Surrogate-model predictions

1. 4H-SiC, one In atom in place of a host C atom paired with a single C interstitial at nearest-neighbour distance: surrogate HSE06 (remark: shallow levels aren't counted) +3/+2 charge-state transition energy above the VBM 0.54 eV
2. wurtzite AlN (space group P63mc), nearest-neighbour pair of the Sn_Al substitutional defect and As on the N sublattice: ML-estimated HSE06 (remark: shallow levels aren't counted) thermodynamic charge transition level (+4/+3) from the valence band 0.04 eV
3. hexagonal La2O3, Sr on the La site paired with Te in place of one O atom: estimated HSE06 (remark: shallow levels aren't counted) ε(+1/-1) above the valence band maximum 2.08 eV
4. β-Ga2O3, nearest-neighbor pair of Ge replacing a Ga atom and a C atom occupying an O site: ML-HSE06 (remark: shallow levels aren't counted) ε(+5/+1) − E_V 1.95 eV
5. α-Al2O3, P on O's site next to Ti on Al's site: ML-estimated HSE06 (remark: shallow levels aren't counted) transition level for +4/+3 relative to the VBM 1.52 eV
6. zinc-blende GaSb (space group F-43m), Br_Sb-O_Sb pair: estimated HSE06 (remark: shallow levels aren't counted) ε(0/-1) above the valence band maximum 0.71 eV
7. Si (silicon), vanadium interstitial paired with substitutional As: ML-hybrid DFT (HSE06) (remark: shallow levels aren't counted) (+2/+1) defect level above the top of the valence band 0.54 eV
8. zircon-type HfSiO4, Co at an interstitial site and Sn on the Hf sublattice side by side: surrogate HSE06 (remark: shallow levels aren't counted) +2/+1 thermodynamic level (from VBM) 2.89 eV
9. HfZrO4 (space group Pc), Si on the Hf sublattice with the Te-on-O substitution as its nearest neighbour, an ordered alloy: surrogate HSE06 (remark: shallow levels aren't counted) thermodynamic +2/0 level above the valence band 2.16 eV
10. monoclinic HfO2, Fe_Hf-Fe_Hf complex: surrogate HSE06 (remark: shallow levels aren't counted) position of the 0/-1 level above the VBM 1.2 eV
11. fluorite CaF2, 1NN complex of one C atom in place of a host Ca atom with C on the F sublattice: ML-estimated HSE06 (remark: shallow levels aren't counted) (+5/+4) level measured from the valence band maximum 3.37 eV
12. cubic diamond (C), interstitial F next to interstitial O: ML-HSE06 (remark: shallow levels aren't counted) -1/-3 thermodynamic level (from VBM) 5.11 eV
13. zinc-blende GaP (space group F-43m), Cd_Ga-Co_i complex: ML-predicted HSE06 (remark: shallow levels aren't counted) E(0/-1) − E_VBM 2.2 eV
14. 2H-MoS2 (space group P63/mmc), nearest-neighbour configuration of Ga substituting for Mo and the Ti_Mo substitutional defect: ML-estimated HSE06 (remark: shallow levels aren't counted) ε(-1/-2) − E_V 0.51 eV
15. cuprite Cu2O, Ga on Cu's site next to interstitial Ni: estimated HSE06 (remark: shallow levels aren't counted) thermodynamic +2/+1 level above the valence band 0.6 eV
16. zinc-blende BN, F atom occupying a N site next to Zn in place of one B atom: ML-HSE06 (remark: shallow levels aren't counted) +1/0 level, VBM-referenced 4.21 eV